Estimates, from a fitted model

For each compound: ML-estimated ε_∞; ML-estimated band gap [eV]; ML-estimated thermal expansion coefficient α [10⁻⁶/K]
NiTa₂O₅ (space group Cmcm) | 5.4 2.20 5.9
TlSeH₃ | 4.8 2.97 26.1
Fe₃LaO₈Sr₂ (space group P4/mmm) | 5.2 2.16 11.4
ZnFePO | 12 0.57 11.7
Cd0.46Zn0.54As2 | 11 1.09 7.7
Ir₃PdCaO₈ | 10 0.45 6.7
CoLaSe₃ | 12 0.39 14.9
S₂O₃ | 2.9 3.53 31.9
Br₀.₂₅B₀.₇₅N | 3.5 4.26 19.9
Ir₆Zn₃TiS₁₄ | 11 1.06 7.7
ordered BaDy₂Zn₃Se₀.₅S₆.₅ | 5.9 2.62 12.0
ZnHgGeSe4 | 7.9 1.65 9.6
SnTe₀.₁₅Se₀.₈₅ | 26 0.57 17.9
PdS1.4Se0.6 | 12 0.76 3.4
Ag₉DyTe₆ | 12 0.49 17.7
K2Sn2Te9As2P6 | 11 1.14 20.2